# Surrogate-model predictions for known or invented materials (not first-principles results)

Task: estimate the ML-r2SCANh result for NdMg5AgSe3S4 (P212121).
Answer: static permittivity 11.3

Q: What does ML-r2SCAN+U and HSE06 give for Al4Bi3YO12 (P4/mcc, No. 124)?
A: The static permittivity is 40.4.